About these data: all values are estimated by a machine-learned model of the named method and are neither calculated nor measured. Some random noise has been added.

For the interface segregation energy of Ge at a site normally held by Si at the interface of RhSn₂ (relaxed from COD 1523795) on Si(001) (remark: an idealized interface), surrogate r²SCAN yields about -0.1 eV.
[surrogate r²SCAN] The best-site segregation energy for Al at a site normally held by Ge at the interface between PdSi (MnP type) and Ge(111) (remark: an idealized interface) is about -0.6 eV.
If you need the interface segregation energy (referenced to the dopant inside the semiconductor, negative if the best interface site attracts it) for Co at an interstitial site sitting between the Nb₃Rh (relaxed from COD 1538197) film and the Si(110) surface (remark: an idealized interface), surrogate r²SCAN gives about -2.54 eV.
The short answer is that the surrogate r²SCAN best-site segregation energy (interface minus semiconductor interior) for one Bi atom in place of a host Si atom at the interface between CaGe and Si(001) (remark: an idealized interface) is -2.3 eV.
When one W atom in an interstitial position located at the Si(001)/NbIr boundary (remark: an idealized interface) is treated with surrogate r²SCAN, the interfacial dopant segregation energy is about -2.7 eV.
The table lists the surrogate r²SCAN bulk-to-interface transfer energy (dopant energy at the best interface site minus that in the semiconductor) for an interface between Cd and Ge(001) containing interstitial Mo (remark: an idealized interface) as about -1.9 eV.
